YZrS (P4/nmm), S and Zr on each other's sites, charge: 0 by ML-r²SCAN+rVV10 -> energy to exchange two nearby atoms 3.63 eV
RbMo4Br11 (Pmma), (001) surface, from the bulk band edges by ML-HSE06 -> ionization energy 6.23 eV
BaNiInO4 (Cc) by ML-r²SCAN+U (remark: without LO-TO splitting) -> highest zone-center phonon 645 cm⁻¹
Bi3PoCl7 (P3m1) by ML-HSE06 -> predicted band gap 2.69 eV
PtAlNbO6 (P-421m), at 300 K by ML-r2SCAN -> isotopically pure lattice thermal conductivity 14.7 W/(m K)
Mo(110)/LaScO3(100) (orthorhombic perovskite structure) by ML-r²SCAN+rVV10 with HSE06 band edges -> electron barrier 1.66 eV
ZnNi4O5 (C2/m) by ML-r²SCAN+U -> electron effective mass 0.33 electron masses
Cu61Zr39 metallic glass by ML-r2SCAN (remark: a learned potential made the glass; the modulus is about 15% above a fully relaxed glass's) -> Young's modulus 84 GPa
Y2S3 (Pnma), chromium substituting for yttrium, at the allowed chemical potentials that minimize its formation energy by ML-r²SCAN+rVV10 with HSE06 band edges (remark: further charges may be stable) -> formation energy with Fermi level in mid gap 1.32 eV
Mg4TeSe3 (Fdd2), Mg migration by the interstitial mechanism, charge: 2, path: the easiest by ML-HSE06 on a learned potential's paths -> migration barrier 0.66 eV
β-Al0.25In0.25Ga1.5O3/β-Al1.25Ga0.75O3 on β-Al0.5In0.25Ga1.25O3(010) by an ML model of a dielectric-dependent hybrid + spin-orbit coupling (remark: this method failed a lab check) -> electron barrier from the first layer into the second 1.26 eV
τ-phase Tm2Ni21B6(111) by ML-r2SCAN -> adsorption energy of H by r2SCAN -0.82 eV
film of YB2(10-10) on MoSe2(0001) by ML-r²SCAN+rVV10 with HSE06 band edges (remark: this method failed a lab check) -> electron barrier 0.60 eV
YBi3Se6 (P21/m), temperature: 300 by ML-r²SCAN+rVV10 -> mean lattice thermal conductivity with one isotope of each element at 300 K by the Boltzmann equation in r2SCAN 0.91 W/(m K)
Li3PdSc3O8 (R-3m), lithium self-interstitial, at the allowed chemical potentials that minimize its formation energy by ML-r²SCAN with HSE06 band edges (remark: further charges may be stable) -> formation energy with Fermi level in mid gap 0.62 eV
La2O3 (P-3m1), cobalt in an interstitial position by an ML model of the study of a defect (r²SCAN, against HSE06's band edges) (remark: further charges may be stable) -> defect's formation energy in mid-gap, under the growth that favours it 2.60 eV
CaMgMo2N4 (P63/mmc) by ML-r2SCAN -> hole mass 0.51 m_e
amorphous Ga54Bi46 oxide by ML-r²SCAN with HSE06's shift (remark: a learned potential made the glass; this method failed a lab check) -> predicted Tauc gap 3.53 eV
C18H20MnTa4O8 (P-1) by ML-r²SCAN+rVV10 -> electron effective mass 8.6 electron masses
Sc4Zr3O12 (R-3), (10-17) surface, from the bulk band edges by ML-r2SCAN -> ionization energy 6.85 eV
Ba5ZnO6 (C2/m) by ML-r2SCAN -> predicted band gap 2.54 eV
Ac2ONCl (C2/m) by ML-r2SCAN -> hole mass 3.01 m_e
NiAl(110)/SiO2(111) (α-cristobalite structure) by ML-r²SCAN+rVV10 with HSE06 band edges -> electron barrier 4.49 eV
NpTe4 (P4/mcc), (101) surface by ML-r2SCAN -> work function 4.85 eV